According to ML-r2SCAN with HSE06 band edges, Co$_\text{Ga}$ in CoGa$_{7}$N$_{8}$ (space group F$\bar{4}$3m) (at the defect's most favorable μ limit) (remark: further charges may be stable) has a formation energy with Fermi level in mid gap of 1.58 eV. According to ML-r2SCAN+U, BaCoDy$_{2}$O$_{5}$ (space group Immm) has an electronic permittivity of 4.40. At the ML model of a dielectric-dependent hybrid + spin-orbit coupling level, β-AlGaO$_{3}$/β-Al$_{0.25}$In$_{0.25}$Ga$_{1.5}$O$_{3}$ on β-Al$_{0.5}$Ga$_{1.5}$O$_{3}$(001) (remark: this method failed a lab check) shows a hole barrier from the first layer into the second of -0.16 eV. At the ML-r2SCAN meta-GGA level, the ZrZn$_{2}$/CdSe (000$\bar{1}$) interface shows an interface energy of -0.28 J/m². According to ML-r2SCAN meta-GGA, AlGa$_{7}$Sb$_{8}$ (space group F$\bar{4}$3m) has an electronic permittivity by r2SCAN of 14.5. According to ML-r2SCAN meta-GGA, Ag$_{3}$Cl$_{2}$F$_{6}$Sn (space group C2/m) has a shear modulus of 9.3 GPa. According to ML-r2SCAN+rVV10, the rutile-structured ZnF$_{2}$ (110)/Pb (001) interface (remark: this method failed a lab check) has a work of separation of 0.42 J/m². According to ML-r2SCAN+rVV10, the wurtzite-structured ZnO (11$\bar{2}$0)/Ir (001) interface (remark: this method failed a lab check) has a work of separation of 2.03 J/m². According to ML-r2SCAN+rVV10, In$_{0.61}$Ge$_{0.39}$O$_{1.7}$ glass (remark: a learned potential made the glass) has a Young's modulus of 95 GPa. At the ML-r2SCAN meta-GGA level, the (10$\bar{1}$1) Ce$_{3}$Ge$_{2}$Na$_{3}$S$_{6}$Se$_{6}$ surface (space group R$\bar{3}$m) (from the bulk band edges) shows an ionization energy of 5.60 eV. At the ML-r2SCAN+rVV10 level, Br$_{4}$CrLi (space group P2/m) shows a mean electron mass of 2.48 m_e. According to ML-r2SCAN with HSE06's shift, melt-quenched amorphous Al2O3-Lu2O3-MgO-La2O3 (13.1 mol% MgO, 10.3 mol% Lu2O3 and 3.7 mol% La2O3, balance Al2O3) (remark: a learned potential made the glass; this method failed a lab check) has an estimated Tauc gap of 5.90 eV. According to ML-r2SCAN+rVV10 with HSE06 band edges, Vac$_\text{Ga}$ in AgGaSe$_{3}$Zn (space group Cm) (at the defect's most favorable μ limit) (remark: further charges may be stable) has a formation energy with Fermi level in mid gap of 1.33 eV. At the ML-r2SCAN+rVV10 level, Vac$_\text{Sb}^{0}$ in Sb$_{2}$Se$_{2}$Te (space group R3m) (under antimony-rich conditions) shows a defect formation energy of 1.12 eV. At the ML-r2SCAN meta-GGA level, Mg6Nb3V3Ga4N18 (space group P-1) shows a mean electron mass of 1.84 m_e. At the ML-r2SCAN+rVV10 with HSE06 band edges level, Vac$_\text{S}$ in HgS$_{2}$SeZn$_{2}$ (space group Cmc2$_{1}$) (at the defect's most favorable μ limit) (remark: further charges may be stable) shows a formation energy with Fermi level in mid gap of 1.53 eV.